Machine-learning estimates, not calculations

ML-predicted r2SCAN+rVV10 predicts that hexagonal V2AlC(0001)/tetragonal BaNb4O6(001) has an ideal work of separation of 2.4 J m⁻².
ML-predicted r2SCAN+rVV10 gives η′-Cu6Sn5(001)/rhombohedral Sb(01-15) an ideal work of separation of 1 J m⁻².
ML-predicted r2SCAN+rVV10 predicts that trigonal ZrTe2(0001)/fluorite-type NiSi2(110) has an ideal work of separation of 0.4 J m⁻².
ML-predicted r2SCAN+rVV10 predicts that P63/mmc Os(0001) on Pnma PtSi(011) has an ideal work of separation of 3.6 J m⁻².
ML-predicted r2SCAN+rVV10 predicts that hexagonal ScB2(0001)/Pu2C3-type Y2C3(110) has an ideal work of separation of 3.8 J m⁻².
ML-predicted r2SCAN+rVV10 gives trigonal Sb2Te(0001)/hexagonal Ti2AlC(0001) an ideal work of separation of 2.4 J m⁻².
ML-predicted r2SCAN+rVV10 predicts that rutile RuO2(101)/hexagonal ZrNi3(0001) has an ideal work of separation of 3.5 J m⁻².
ML-predicted r2SCAN+rVV10 predicts that CsCl-type ThTe(110)/cubic CoSi(110) has an ideal work of separation of 2.4 J m⁻².
ML-predicted r2SCAN+rVV10 predicts that P-6m2 TaN(11-20) on Pm-3n V3Sb(100) has an ideal work of separation of 4.6 J m⁻².
ML-predicted r2SCAN+rVV10 gives D03 Fe3Si(110)/cubic Na2Se(111) (remark: this method failed a lab check: work of separation) an ideal work of separation of 0.6 J m⁻².
ML-predicted r2SCAN+rVV10 predicts that Cmce KO(110) on P-3m1 SnS2(0001) has an ideal work of separation of 0.5 J m⁻².
ML-predicted r2SCAN+rVV10 gives Cmcm YSi(010) on P-62m TaN(11-20) an ideal work of separation of 2.6 J m⁻².
ML-predicted r2SCAN+rVV10 gives TiO2(100) (P42/mnm)/orthorhombic PdS2(001) an ideal work of separation of 0.3 J m⁻².
ML-predicted r2SCAN+rVV10 predicts that Fd-3m YRh2(100) on Pm-3m KMgF3(100) (remark: this method failed a lab check: work of separation) has an ideal work of separation of 0.9 J m⁻².
ML-predicted r2SCAN+rVV10 gives P42/mnm Bi2MgO6(100) on Pnma LaLuO3(100) an ideal work of separation of 1.9 J m⁻².
ML-predicted r2SCAN+rVV10 gives cubic Th3P4(110)/rhombohedral KDyS2(10-14) an ideal work of separation of 0.8 J m⁻².
ML-predicted r2SCAN+rVV10 gives fcc Cu(111)/cubic SrMg(110) an ideal work of separation of 2.1 J m⁻².
ML-predicted r2SCAN+rVV10 gives orthorhombic CaAg(001)/monoclinic AlNbO4(001) (remark: this method failed a lab check: work of separation) an ideal work of separation of 0.8 J m⁻².
ML-predicted r2SCAN+rVV10 gives fcc Pt(111)/monoclinic Pt3Si(11-1) an ideal work of separation of 3.9 J m⁻².
ML-predicted r2SCAN+rVV10 predicts that the Ir(111)/CaO(110) interface (remark: this method failed a lab check: a work of adhesion's change between two substrates) has an ideal work of separation of 1.7 J m⁻².
ML-predicted r2SCAN+rVV10 predicts that the Rh(001)/TaB(111) interface (remark: this method has passed no lab check, and failed one on pairs that react) has an ideal work of separation of 5.8 J m⁻².
ML-predicted r2SCAN+rVV10 gives tetragonal PrSF(001)/chalcopyrite MgGeP2(110) an ideal work of separation of 0.7 J m⁻².
ML-predicted r2SCAN+rVV10 predicts that the Ni(001)/AlN(11−20) interface (remark: this method failed its lab check) has an ideal work of separation of 2.5 J m⁻².
ML-predicted r2SCAN+rVV10 predicts that cubic LaZn(100)/ferroelectric orthorhombic ZrO2(110) (remark: this method failed a lab check: work of separation) has an ideal work of separation of 2 J m⁻².